WPd7TiY14Sr7 (Immm) / ML-r2SCAN meta-GGA / reflectance at the dip 41 %